ML-DFT-r2SCAN predicts that Y3Nb8CrGa3Ge3 (space group Fmmm) has a predicted electronic band gap of 0.0 eV.
ML-r2SCAN+rVV10 gives RbTa4Sn3Mo2W6Se24 (space group P-62m) a predicted electronic band gap of 0.0 eV.